Estimated by a model fitted to DFT

Q: What does ML-predicted HSE06 give for the Li-Zn pair (Li_i–Zn_In) in bixbyite indium oxide (remark: shallow levels aren't counted)?
A: The (+1/0) donor level above the valence band is 0.42 eV.

Q: What does ML-estimated r²SCAN give for vacancy-mediated N diffusion on the O sublattice in lithium tantalate (LiTaO3) (No. 161) (rhombohedral, charge state -1)?
A: The migration barrier is 3.32 eV.

Task: estimate the estimated HSE06 result for vacancy-mediated Sr diffusion on the Ga sublattice in gallium antimonide (GaSb) (charge state -4).
Answer: migration barrier 2.36 eV

Task: estimate the ML-estimated HSE06 result for the Se-Ca pair (Se_O–Ca_Ga) in monoclinic gallium oxide.
Answer: Eb (Ca_Ga[-1] + Se_O[+2] -> (Ca_Ga–Se_O)[+1], positive means attraction) 1.02 eV

Q: What does ML-estimated r²SCAN give for As migration by the interstitial mechanism in SrTiO3 (I4/mcm) (tetragonal, charge +3)?
A: The migration barrier is 1.04 eV.

Task: estimate the ML-HSE06 result for the Be-Al pair (Be_i–Al_Hf) in ordered Hf0.5Zr0.5O2 (No. 7) (ordered alloy phase).
Answer: Eb (neutral pair from neutral constituents, positive means attraction) 3.97 eV

Q: What does ML-r²SCAN give for Au migration by the interstitial mechanism in BAs (F-43m) (zinc-blende, charge -1)?
A: The migration barrier is 1.22 eV.

Task: estimate the surrogate r²SCAN result for Br hopping between interstitial positions in gallium phosphide (GaP) (charge state -1).
Answer: migration barrier 0.92 eV